Estimates from a network trained on simulations for real and hypothetical materials

[ML-DFT-r2SCAN] BaFe2O3 in I41/amd, (2 1 0) slab, from the bulk band edges: ionization potential (IP) = 3.37 eV
[ML-DFT-r2SCAN] NaTc3As2 in P6/mmm: predicted energy gap = 0.00 eV
[ML-DFT-r2SCAN] CsRbTiF6 in P312: r2SCAN-calculated ε_inf = 2.03
[ML-DFT-r2SCAN] Zr9W4Si in Cm: predicted energy gap = 0.00 eV